Compound, Space group, System, Method, Remark, Result
monolayer TiS3 contacted by NbC (100), -, -, ML-r²SCAN+rVV10, -, unrelaxed W_sep 0.84 J/m^2
film of W5Si3 on CdS (10-10), -, -, ML-DFT (r2SCAN), -, interfacial energy per unit area (γ_int) 1.50 J/m^2
Mn2 Sr3 Zn2 Zr1, P-31m, -, ML-DFT (r2SCAN), -, bulk resistivity at room temperature 87 μΩ cm
Al3Sc(111) on CaTiO3(100) (orthorhombic perovskite structure), -, -, ML-r²SCAN+rVV10 with HSE06 band edges, -, φ_Bn 0.03 eV
O6 Te2 Ti1, P4_122, -, ML-r²SCAN+U, without LO-TO splitting, highest-frequency Γ mode without LO–TO splitting 858 cm-1
Ag2GeO3 (silver metagermanate), Cmc2_1, (1 0 0)-oriented surface, ML-DFT (r2SCAN), -, ionization potential (IP) 5.91 eV
Ge1 Si3 Ta3 Ti9, P4_2/n, "V(Ge) migration, path: the easiest", ML-r²SCAN on a learned potential's paths, -, migration barrier 2.61 eV
Co3 Ga3 Pb2 Pt2 Y1, C2, (0 0 1)-oriented surface, ML-DFT (r2SCAN), -, electron work function 3.93 eV
Ge1 La6 O20 P4, P-1, -, ML-hybrid DFT (HSE06), without LO-TO splitting, highest-frequency Γ mode without LO–TO splitting 1107 cm-1
Ta4V6P5, C2/m, -, ML-DFT (r2SCAN), -, estimated bandgap 0.00 eV
Pm-3m SrMg(110) on Fm-3m CaO(100), -, -, ML-r²SCAN+rVV10 with HSE06 band edges, this method failed a lab check, φ_Bn 1.19 eV
SrIn2O4, Pnma, F on O's site, ML-hybrid DFT (HSE06), further charges may be stable, (+/0) thermodynamic transition level above the valence band edge 3.49 eV
bilayer GeCl2, -, -, ML-r²SCAN+rVV10, this method failed a lab check, work of adhesion 0.208 J/m^2
La8 O32 P1 Ta7, P-42_1m, -, ML-hybrid DFT (HSE06), -, estimated bandgap 5.09 eV
Ce2 K1 Rb3 Se6, C2/m, -, ML-DFT (r2SCAN), without LO-TO splitting, highest-frequency Γ mode without LO–TO splitting 194 cm-1
Br4 Cl2 Rb2 Tc1, C2/m, -, ML-r²SCAN+rVV10, -, average electron effective mass 4.5 mₑ